Keep in mind that the ML-estimated Debye temperature of Ni3I2Se is 181 kelvin.